Machine-learning estimates, not calculations

Formula; Space group; System; Method; Remark; Result
tungstenite (WS2); P6_3/mmc, No. 194; Mg–Mg complex (Mg_W–Mg_W); ML-estimated HSE06; shallow levels aren't counted; ε(−/2−) − Ev 0.76 eV
wurtzite AlN; P63mc; Ge on Al's site next to W on Al's site; ML-predicted HSE06; shallow levels aren't counted; ε(+/0) − Ev 4.2 eV
4H-SiC; P6_3mc, No. 186; Sn–Al complex (Sn_C–Al_C); estimated HSE06; shallow levels aren't counted; acceptor ionization energy (0/−) 1.9 eV
hexagonal GaN; -; Na–vacancy complex (Na_i–V_N); surrogate HSE06; shallow levels aren't counted; ε(+/0) − Ev 2.51 eV
alpha-Al2O3; R-3c; Sn on Al's site next to Sn on Al's site; ML-estimated HSE06; shallow levels aren't counted; ε(0/2−) − Ev 6.24 eV
zinc-blende Si0.5Ge0.5; F-43m, No. 216; Se–Ca complex (Se_Si–Ca_Si), an ordered alloy; estimated HSE06; shallow levels aren't counted; ε(+/0) − Ev 0.16 eV
zinc-blende AlAs; -; Si–Cu complex (Si_Al–Cu_Al); estimated HSE06; shallow levels aren't counted; acceptor ionization energy (0/−) 0.67 eV
bixbyite Y2O3; -; Te–F complex (Te_O–F_O); surrogate HSE06; shallow levels aren't counted; ε(5+/3+) − Ev 0.43 eV
hexagonal La2O3; -; Cr–Zn complex (Cr_i–Zn_La); ML-estimated HSE06; shallow levels aren't counted; ε(2−/3−) − Ev 4.76 eV
periclase (MgO); -; vacancy–As complex (V_Mg–As_Mg); ML-HSE06; shallow levels aren't counted; ε(−/3−) − Ev 5.69 eV
low quartz (SiO2); -; Y–B complex (Y_Si–B_Si); ML-predicted HSE06; shallow levels aren't counted; ε(+/0) − Ev 1.06 eV
o-HfO2; Pca2_1, No. 29; vacancy–Se complex (V_O–Se_O); ML-estimated HSE06; shallow levels aren't counted; ε(4+/2+) − Ev 1.42 eV